Neither calculated nor measured, every value below is a machine-learned model's estimate of what the named method would find. Some random noise has been added.

When bulk 2H-MoS2 containing an empty S lattice site and Te occupying one S site as nearest neighbours is treated with ML-predicted HSE06, the association energy (energy released on pairing, with all species neutral) is 0.1 eV.
The defect-pair binding energy (all species neutral, positive for attraction) that ML-predicted HSE06 assigns to the defect formed when a single Ti vacancy captures an extra B atom between lattice sites in tetragonal SrTiO3 is 8.0 eV.
In ML-predicted HSE06, the pairwise binding energy associated with a complex of a single F interstitial and one Sb atom in place of a host Si atom at nearest-neighbour separation in hafnon, HfSiO4 (remark: all defects neutral) is 5.81 eV.
The entry for ZnTe (F-43m) containing Sc substituting for Zn and the H interstitial as nearest neighbours (remark: all defects neutral) records the ML-predicted HSE06 binding energy as 1.51 eV.
Checked the ML-predicted HSE06 pair binding energy (neutral charge states, negative if unbound) for the Mo_Ga substitutional defect as a nearest neighbour of a single Br atom replacing O in β-Ga2O3 and got -0.4 eV.
In this work, the defect binding energy (pair and separate parts all uncharged, positive means bound) for a defect pair in zinc-blende ZnTe with the Zr interstitial next to Sc at an interstitial site at the ML-predicted HSE06 level is 0.8 eV.
The binding energy (drop in energy from two distant neutral defects to one neutral pair) for the first-neighbour pair formed by the Cr_i defect and a vacancy on the Si sublattice in 3C-SiC, according to ML-predicted HSE06, is 8.6 eV.
For the defect-pair binding energy for a pair of adjacent defects in WSe2 (P63/mmc) comprising Sc at an interstitial site and the Hf_W substitutional defect (remark: all defects neutral), the ML-predicted HSE06 value is 1.87 eV.
With ML-predicted HSE06, the neutral binding energy (referenced to the two isolated neutral defects, positive if pairing is favoured) for Cu on the Ce sublattice and a single Zn atom replacing Ce on neighbouring sites in CeO2 is 0.1 eV.
With exchange and correlation described by ML-predicted HSE06, the defect binding energy (pair and separate parts all uncharged, positive means bound) for the Ga monovacancy paired with a single Ca atom replacing Ga at nearest-neighbour distance in GaP (F-43m) is 1.04 eV.
ML-predicted HSE06 predicts the pairing energy (isolated neutral defects minus neutral pair, positive if bound) for a single Zn interstitial and C at a site normally held by O side by side in orthorhombic Si2N2O to be 5.37 eV.
The ML-predicted HSE06 prediction for the pair stabilization energy (energy saved by combining two neutral defects into a neutral complex) of the nearest-neighbour pair of the P-on-S substitution and Nb on the Zn sublattice in zinc-blende ZnS is about 4.05 eV.
Within the ML-predicted HSE06 approximation, the neutral-pair binding energy for the nearest-neighbour pair of vanadium occupying one Mo site and substitutional As on the S site in monolayer MoS2 takes the value 0.8 eV.
The binding energy (neutral pair relative to its separate neutral parts, positive if bound) for a complex of an extra Nb atom between lattice sites and substitutional Na on the Si site at nearest-neighbour separation in Si3N4, according to ML-predicted HSE06, is 6.31 eV.
